ML estimates for materials that may not exist (not first-principles results):

When tetragonal Ti2ON(110) surface (No. 123) is calculated with ML-BEEF-vdW, on RPBE's structures, the O adsorption energy (BEEF-vdW) is -1.24 eV.